Learned estimates of DFT results for materials that may not exist

| compound | symmetry | case | method | remark | result |
|---|---|---|---|---|---|
| junction between InxAl1−xAs (x = 0.0625) and AlAs1−xSbx (x = 0.5), pseudomorphic on In0.875Al0.125As(110) | - | - | ML-HSE06 with spin–orbit coupling | this method failed a lab check | conduction-band edge of AlAs0.5Sb0.5 above that of In0.0625Al0.9375As 0.37 eV |
| Hg3Ga2S6 | R3, rhombohedral | Hg interstitial migration, ion charge: 2, path: the easiest | ML-r2SCAN on a learned potential's paths | - | barrier height for migration 0.52 eV |
| hexagonal lanthanum (0001)/hexagonal tungsten diselenide (0001) stack, lattice match 2 | - | - | ML-r2SCAN+rVV10 | this method failed a lab check | work per unit area to separate the interface into two free surfaces 1.11 J/m^2 |
| amorphous Fe38Co23P16Al23 | - | - | ML-r2SCAN | a learned potential made the glass | ΔE_f -0.21 eV/atom |